Machine-learning estimates, not calculations

Q: What does surrogate r²SCAN+rVV10 give for GaN (11−20) covered by Ag (001) (remark: this method failed its lab check)?
A: The separation work is 1.24 J m-2.

Task: estimate the surrogate r²SCAN+rVV10 result for a film of cubic Mo3Ge (110) on orthorhombic Ag2BaSnSe4 (001) (remark: this method failed a lab check: work of separation).
Answer: ideal work of separation (W_sep) 2.63 J m-2

Q: What does surrogate r²SCAN+rVV10 give for a film of orthorhombic Pd3Te2 (021) on rhombohedral Bi (0001)?
A: The ideal work of separation (W_sep) is 1.04 J m-2.

Q: What does surrogate r²SCAN+rVV10 give for a film of rhombohedral KTbS2 (10-14) on cubic ZnSe (110)?
A: The ideal work of separation (W_sep) is 0.49 J m-2.

Task: estimate the surrogate r²SCAN+rVV10 result for a film of β-Co (100) on TaN (11-20) [P-6m2].
Answer: ideal work of separation (W_sep) 3.97 J m-2

Q: What does surrogate r²SCAN+rVV10 give for a film of hexagonal BaAg5 (10-10) on chalcopyrite AgGaTe2 (110) (remark: this method failed a lab check: work of separation)?
A: The ideal work of separation (W_sep) is 1.41 J m-2.

Q: What does surrogate r²SCAN+rVV10 give for Mo-terminated Mo2B (001) covered by Au (001) (remark: this method has passed no lab check, and failed one on pairs that react)?
A: The separation work is 3.8 J m-2.

Task: estimate the surrogate r²SCAN+rVV10 result for P63/mcm Zr5Ge3(10-10) on Pm-3m ScAl3(110).
Answer: ideal work of separation (W_sep) 3.1 J m-2

Task: estimate the surrogate r²SCAN+rVV10 result for a film of hexagonal Hf5Si3 (10-10) on orthorhombic Ru2Si (001).
Answer: ideal work of separation (W_sep) 4.71 J m-2

Task: estimate the surrogate r²SCAN+rVV10 result for a film of cubic YMg (111) on body-centered cubic Ta (110).
Answer: ideal work of separation (W_sep) 2.5 J m-2

Task: estimate the surrogate r²SCAN+rVV10 result for I4/mmm TiGa3(101) on Pbcn Mo2C(111).
Answer: ideal work of separation (W_sep) 4.01 J m-2

Q: What does surrogate r²SCAN+rVV10 give for a film of B2 YbIn (100) on L12 Ni3Si (100)?
A: The ideal work of separation (W_sep) is 3.26 J m-2.

Task: estimate the surrogate r²SCAN+rVV10 result for a film of hexagonal WC (10-10) on marcasite-type NiSb2 (101).
Answer: ideal work of separation (W_sep) 2.23 J m-2

Q: What does surrogate r²SCAN+rVV10 give for a film of D03-ordered Fe3Al (100) on cubic HoTl (110)?
A: The ideal work of separation (W_sep) is 2.84 J m-2.

Task: estimate the surrogate r²SCAN+rVV10 result for a film of orthorhombic Pd7Se4 (010) on trigonal CaMg2N2 (10-11) (remark: this method failed a lab check: work of separation).
Answer: ideal work of separation (W_sep) 1.55 J m-2

Task: estimate the surrogate r²SCAN+rVV10 result for Pt3Sn(111) on Si-ended V3Si(111) (A15 structure) (remark: this method has passed no lab check, and failed one on pairs that react).
Answer: separation work 3.72 J m-2